Q: What does ML-DFT (r2SCAN) give for diiron silicide [P-62m]?
A: The ρ(300 K) is 35 uOhm cm.